interface between IrSr and SiO<sub>2</sub> | ML-r²SCAN (remark: a learned potential made the glass; this method failed a lab check) | effective work function of the metal on the dielectric 2.92 eV
rubidium manganese phosphide (RbMnP) in P4/nmm, (001) surface | ML-r²SCAN | surface energy 0.09 J/m^2